| formula | method | remark | elastic modulus [GPa] |
|---|---|---|---|
| amorphous Si0.554C0.446:H (44 at.% H, mass density 1.715 g cm⁻³) | ML-r2SCAN+rVV10 | a learned potential made the glass | 59 |
| amorphous aluminum-copper-nitrogen (56 at.% Al, 30 at.% Cu and 14 at.% N) | ML-r2SCAN meta-GGA | a learned potential made the glass; the modulus is about 15% above a fully relaxed glass's | 124 |
| amorphous H52Si31N17 at 1.859 g/cm³ | ML-r2SCAN+rVV10 | a learned potential made the glass | 46.3 |
| amorphous iron-zirconium-boron-phosphorus (39 at.% Fe, 22 at.% Zr, 15 at.% B and 24 at.% P) | ML-r2SCAN meta-GGA | a learned potential made the glass; the modulus is about 15% above a fully relaxed glass's | 150 |
| amorphous lanthanum-phosphorus-sulfur (79 at.% La, 5 at.% P and 16 at.% S) | ML-r2SCAN+rVV10 | a learned potential made the glass | 35.7 |
| amorphous Al-Zr-Ti-O (cation ratio Al:Zr:Ti = 72:21:7) | ML-r2SCAN+rVV10 | a learned potential made the glass | 151 |
| amorphous Mg/Al-doped SiO2 (7 cation % Mg and 5 cation % Al) | ML-r2SCAN+rVV10 | a learned potential made the glass | 71 |
| amorphous Ta-Ti-Y-Hf-O (cation ratio Ta:Ti:Y:Hf = 33:27:24:16) | ML-r2SCAN+rVV10 | a learned potential made the glass | 115 |
| amorphous C32B39N29 at 3.289 g/cm³ | ML-r2SCAN+rVV10 | a learned potential made the glass | 630 |
| amorphous In52Zn37Mg11 oxide | ML-r2SCAN+rVV10 | a learned potential made the glass | 105 |
| amorphous Ti58Nb42 oxide | ML-r2SCAN+rVV10 | a learned potential made the glass | 96 |
| amorphous Sn-Al-Si-O (cation ratio Sn:Al:Si = 47:30:23) | ML-r2SCAN+rVV10 | a learned potential made the glass | 116 |
| amorphous Sn-Zn-W-O (cation ratio Sn:Zn:W = 46:41:13) | ML-r2SCAN+rVV10 | a learned potential made the glass | 103 |
| amorphous Si29.8Al3.2B2.9O54.4N9.6 | ML-r2SCAN+rVV10 | a learned potential made the glass | 86 |
| amorphous Sn-Mg-Ge-O (cation ratio Sn:Mg:Ge = 72:19:9) | ML-r2SCAN+rVV10 | a learned potential made the glass | 124 |
| amorphous Si-Al-Y-O (cation ratio Si:Al:Y = 39:37:24) | ML-r2SCAN+rVV10 | a learned potential made the glass | 99 |